TiCo4MoO8 [P-3, no. 147] by ML-r²SCAN+U shifted to the HSE06 gap → absorption coefficient at 589 nm from direct transitions 0.0 per μm
CaGaF5 [P31m, no. 157] by ML-r²SCAN shifted to the HSE06 gap → absorption coefficient at 589 nm from direct transitions 0.0 per μm
SrMn(AsO4)2 [C2/m, no. 12] by ML-r²SCAN+U shifted to the HSE06 gap → absorption coefficient at 589 nm from direct transitions 0.0 per μm
Na9O3(PO4) [I4/m, no. 87] by ML-r²SCAN shifted to the HSE06 gap → absorption coefficient at 589 nm from direct transitions 0.0 per μm
Ac2OSbF [P3m1, no. 156] by ML-r²SCAN shifted to the HSE06 gap → absorption coefficient at 589 nm from direct transitions 6.4 per μm
Ca3In2O6 [Pbam] by ML-r²SCAN shifted to the HSE06 gap → absorption coefficient at 589 nm from direct transitions 0.0 per μm
BaVCr3AgF15 [P-1, no. 2] by ML-r²SCAN+U shifted to the HSE06 gap → absorption coefficient at 589 nm from direct transitions 0.0 per μm
AgYCr2O8 [I-4m2, no. 119] by ML-r²SCAN shifted to the HSE06 gap → absorption coefficient at 589 nm from direct transitions 0.1 per μm
Ag2TcBr6 [R-3, no. 148] by ML-r²SCAN shifted to the HSE06 gap+SOC → absorption coefficient at 589 nm from direct transitions 4.8 per μm
KCr3P2S8 [Cm, no. 8] by ML-r²SCAN shifted to the HSE06 gap → absorption coefficient at 589 nm from direct transitions 0.1 per μm
MnCeTiO6 [P42nm, no. 102] by ML-r²SCAN+U shifted to the HSE06 gap → absorption coefficient at 589 nm from direct transitions 0.0 per μm
C6H22N2O6As2 [P21/c, no. 14] by ML-r²SCAN+rVV10 shifted to the HSE06 gap → absorption coefficient at 589 nm from direct transitions 0.0 per μm
Pb2(PO4)I [P21/c, no. 14] by ML-r²SCAN shifted to the HSE06 gap → absorption coefficient at 589 nm from direct transitions 0.0 per μm
SrMg5Br4Cl8 [P-4n2, no. 118] by ML-r²SCAN shifted to the HSE06 gap+SOC → absorption coefficient at 589 nm from direct transitions 0.0 per μm
FeAsSe4 [Cmc21] by ML-r²SCAN+rVV10 shifted to the HSE06 gap → absorption coefficient at 589 nm from direct transitions 26.8 per μm
CsPa2TlCl8O2 [C2/m, no. 12] by ML-r²SCAN+rVV10 shifted to the HSE06 gap → absorption coefficient at 589 nm from direct transitions 0.0 per μm
Mg2BeO3 [Pnma] by ML-r²SCAN shifted to the HSE06 gap → absorption coefficient at 589 nm from direct transitions 0.0 per μm
CsMgNP2 [P-1, no. 2] by ML-r²SCAN+rVV10 shifted to the HSE06 gap → absorption coefficient at 589 nm from direct transitions 0.6 per μm
LiLuF4 [I41/amd, no. 141] by ML-r²SCAN shifted to the HSE06 gap → absorption coefficient at 589 nm from direct transitions 0.0 per μm
La5H11BrN2OCr [P-1, no. 2] by ML-r²SCAN+rVV10 shifted to the HSE06 gap → absorption coefficient at 589 nm from direct transitions 0.1 per μm
CoSb(PO4)2 [P-1, no. 2] by ML-r²SCAN+U shifted to the HSE06 gap → absorption coefficient at 589 nm from direct transitions 0.0 per μm
DyTaS4 [P2/m, no. 10] by ML-r²SCAN+rVV10 shifted to the HSE06 gap → absorption coefficient at 589 nm from direct transitions 10.5 per μm
Sr2SnO4 [Imma] by ML-r²SCAN shifted to the HSE06 gap → absorption coefficient at 589 nm from direct transitions 0.0 per μm
Gd3ONSe2 [C2/m, no. 12] by ML-r²SCAN shifted to the HSE06 gap → absorption coefficient at 589 nm from direct transitions 0.0 per μm
Ca2LaBiO6 [R-3, no. 148] by ML-r²SCAN shifted to the HSE06 gap → absorption coefficient at 589 nm from direct transitions 0.0 per μm
SrCdZn2F8 [I-4, no. 82] by ML-r²SCAN shifted to the HSE06 gap → absorption coefficient at 589 nm from direct transitions 0.0 per μm
Rb6OF11 [C2, no. 5] by ML-r²SCAN+U shifted to the HSE06 gap → absorption coefficient at 589 nm from direct transitions 0.1 per μm
C4H6N6Tl3 [C2/c, no. 15] by ML-r²SCAN+rVV10 shifted to the HSE06 gap → absorption coefficient at 589 nm from direct transitions 0.0 per μm
AuGe16F31 [P1, no. 1] by ML-r²SCAN shifted to the HSE06 gap → absorption coefficient at 589 nm from direct transitions 0.0 per μm
ZnCoF5 [P212121, no. 19] by ML-r²SCAN+U shifted to the HSE06 gap → absorption coefficient at 589 nm from direct transitions 0.0 per μm
Ba3Hf2ZnIn2O11 [P21, no. 4] by ML-r²SCAN shifted to the HSE06 gap → absorption coefficient at 589 nm from direct transitions 0.0 per μm
CoSnF6 [R-3, no. 148] by ML-r²SCAN+U shifted to the HSE06 gap → absorption coefficient at 589 nm from direct transitions 0.0 per μm